Estimates, from a fitted model

# ML-estimated Young's modulus [gigapascals]; ML-estimated melting point [K]; ML-estimated linear expansion coefficient [10⁻⁶/K]
Ti₄.₉₁₂Si₂.₉₁₂Ga₀.₁₅₈₄In₀.₀₁₇₆: 234, 2282, 10.6
NaNi₀.₉₉V₀.₀₁As: 58, 1096, 24.9
Fe₂SrDy₂O₇: 192, 1960, 10.0
Bi₇Ag₃Cd₃Se₁₂S₃: 46.7, 992, 15.3
Sm2SrLa2O7: 147, 2348, 11.2
NbCrS₄: 78, 1417, 10.7
Nb₀.₉₂Ta₀.₀₈S₂: 80, 1573, 11.1
CuAlP₄N₄: 185, 1283, 6.7
Au0.05Ti0.95C0.91 (space group Fm-3m): 441, 3041, 8.5
Ta₀.₅₄Fe₀.₃₁₄₅Co₀.₀₅₅₅Al₀.₀₉: 258, 1928, 7.9
CeCo11Ni: 176, 1478, 10.8
Ta₀.₀₈V₀.₉₂C: 461, 2949, 8.2
Al0.73Mn0.27N: 268, 2102, 4.6
Sn₃Lu: 49.6, 1097, 17.6
ZrTiC₃Mo: 442, 2840, 7.3
Co2IrB4: 315, 1633, 8.3
Bi₅HfCe₃ (space group P6₃/mcm): 74, 1583, 14.6
TlSm₃Se: 81, 1687, 13.2
SrGaP: 83, 1402, 14.2
Rb₆.₈₆Na₀.₁₄Mn₁₂Sb₁₂: 37.7, 1140, 24.2
GaFe₃C: 242, 1382, 10.3
Ti₄Cu₃HgO₁₂: 232, 1611, 8.9
GeO: 74, 1023, 15.5
Fe₃.₉Ge₀.₁C₀.₈₆: 181, 1414, 7.1